Approximate values from a learned model for possibly hypothetical materials (not calculations):

ML-r2SCAN meta-GGA run on NiGaF5 (C2221), (110) surface finished: ionization potential = 8.5 eV
ML-r2SCAN meta-GGA run on Tl3ErTe3 (R-3), (10-11) surface (remark: 4f levels left out) finished: ionization potential = 4.4 eV
ML-r²SCAN+U run on LiFeAs2O7(10-3) surface (#5) finished: ionization potential = 7.4 eV
ML-r2SCAN meta-GGA run on KBa2O(PO4) (#140), (112) slab finished: ionization potential = 2.7 eV